Source of all values: a machine-learned model estimating the named method's output, not calculations or measurements. Some random noise has been added.

In the estimated r2SCAN description of the Bi-on-Ge substitution where PdSi meets Ge(001) (remark: an idealized interface), the interfacial segregation energy (energy at the preferred interface site, taking the semiconductor interior as zero) is -1.29 eV.
Within estimated HSE06, the binding energy (drop in energy from two distant neutral defects to one neutral pair) for the F-on-As substitution directly beside the P_Al substitutional defect in AlAs (F-43m) comes to about 2.0 eV.
With estimated HSE06, the defect-defect binding energy for SiGe (F-43m) with a vacant Si site sitting right next to the Se-on-Si substitution (remark: all defects neutral) is 2.1 eV.
Estimated r2SCAN+rVV10 puts the relaxed interfacial work of separation for a film of Ba(110) on MgO(001) (rock salt structure) with an amount of F equivalent to 1.17 ML at the interface (remark: this method failed a lab check: a work of adhesion's change between two substrates) at 0.6 J/m².
Turning to the Mg/Ge(001) interface with an interstitial Ni atom (remark: an idealized interface), the estimated r2SCAN dopant segregation energy (positive if the dopant prefers the semiconductor interior to every interface site) amounts to -1.3 eV.
Estimated r2SCAN work of separation after relaxation for Cu(001)/Ti-ended TiB2(0001) (aluminium diboride structure) with N at 12.6 atoms per nm² between film and substrate (remark: not checked against measurements): 2.6 J/m2.
As for a defect pair in germanium with S occupying one Ge site next to the V_Ge defect, the binding energy (cost of moving the two defects far apart, all species neutral) with estimated HSE06 comes out at 2.55 eV.
With exchange and correlation described by estimated r2SCAN+rVV10, the relaxed work of separation for Re(0001) on β-silicon nitride-type Si3N4(0001) with H at a dose of 1.0e15 cm^-2 between them (remark: this method failed its lab check) is 1.8 J/m2.
The estimated HSE06 data give the pair binding energy (energy of the isolated neutral defects minus that of the neutral pair) for the nearest-neighbour pair of As occupying one B site and the Be-on-B substitution in bulk hexagonal BN as 4.8 eV.
For the segregation energy (minimum dopant energy over interface sites minus its energy within the semiconductor) for the Mg-on-Si substitution at the interface of Si(001) with an overlayer of NbS (remark: an idealized interface), the estimated r2SCAN value is about -4.37 eV.
Next is Nb at an interstitial site added to a dopant-vacancy complex of composition TeV in silicon, where estimated HSE06 puts the interstitial trapping energy (energy before capture minus energy after, neutral charge states throughout) at about 2.9 eV.
In this work, the dopant segregation energy (best interface site relative to the semiconductor interior, negative if the interface is preferred) for the Nb interstitial sitting between the amorphous La2O3 film and the Si(001) surface (remark: an idealized interface; a learned potential made the glass) at the estimated r2SCAN level is 0.3 eV.
For N on a host lattice site located at the Si(001)/MoN (rock salt) boundary (remark: an idealized interface), we find the estimated r2SCAN interface segregation energy to be about -1.7 eV.
